Machine-learning estimates, not calculations

| Crystal | Symmetry | Case | Theory | Result |
|---|---|---|---|---|
| 2H-WS2 | - | C at the S position complexed with Si at the W position | ML-predicted HSE06 | Eb (neutral defects, energy cost of separating the pair) 0.51 eV |
| θ-Al2O3 | C2/m | B at the Al position complexed with Sn at the Al position | ML-HSE06 | Eb (B_Al^{×} + Sn_Al^{•} → (B_Al–Sn_Al)^{•}, energy cost of separating the pair) 0.2 eV |